Machine-learning estimates, not calculations

| formula | symmetry | case | theory | remark | result |
|---|---|---|---|---|---|
| monoclinic HfO2 | P21/c | As in place of one O atom paired with Ta replacing a Hf atom | ML-HSE06 | shallow levels aren't counted | (+6/+4) level measured from the valence band maximum 1.43 eV |
| θ-Al2O3 | - | interstitial Te atom carrying total charge 0 | ML-r2SCAN | - | long-range migration barrier 0.43 eV |
| silicon | - | H_i-Si_i complex | ML-estimated HSE06 | - | pair binding energy for a Fermi level at mid-gap 2.35 eV |
| wurtzite GaN | - | Cu_Ga-Li_i pair | ML-estimated HSE06 | - | pair binding energy (Cu_Ga(-1) + Li_i(+1) → Cu_Ga–Li_i(0)) 0.89 eV |